Estimated by a model fitted to DFT

formula & space group & system & theory & remark & result \\
\hline
GaP & - & (Cl$_{P}$ + Cl$_{P}$) complex & surrogate HSE06 & - & E$_b$ for E$_F$ at the CBM (positive means attraction) 0.69 eV \\
MgO & - & (K$_{i}$ + C$_{i}$) complex & estimated HSE06 & shallow levels aren't counted & (0/+) CTL above the VBM 4.2 eV \\
tetragonal ZrO$_2$ & - & migration of the Ti interstitial, 2+ charge state & ML-predicted r²SCAN & - & migration barrier 2.3 eV \\
3C-SiC & - & (S$_{C}$ + Ag$_{C}$) complex & estimated HSE06 & - & E$_b$ for (Ag$_{C}$-S$_{C}$)$^{+}$ formed from Ag$_{C}^{-}$ + S$_{C}^{2+}$ (positive means attraction) 1.04 eV \\
monoclinic HfO2 & P21/c & Mn on Hf's site next to Ti on Hf's site & ML-HSE06 & - & E$_b$ for (Mn$_{Hf}$-Ti$_{Hf}$)$^{2+}$ formed from Mn$_{Hf}^{2+}$ + Ti$_{Hf}^{0}$ (positive means attraction) 0.16 eV \\
β-Ga$_2$O$_3$ & C2/m, monoclinic & (Cr$_{i}$ + Li$_{Ga}$) complex & ML-estimated HSE06 & - & E$_b$ for (Li$_{Ga}$-Cr$_{i}$)$^{+}$ formed from Li$_{Ga}^{-}$ + Cr$_{i}^{2+}$ (positive means attraction) 3.3 eV \\
corundum (Al$_2$O$_3$) & - & (Cl$_{i}$ + Mg$_{Al}$) complex & surrogate HSE06 & shallow levels aren't counted & (2−/−) CTL above the VBM 4.95 eV \\
cubic Y$_2$O$_3$ & Ia$\bar{3}$, cubic & (V$_{Y}$ + Na$_{Y}$) complex & ML-HSE06 & - & E$_b$ for E$_F$ at the CBM (positive means attraction) -1.52 eV \\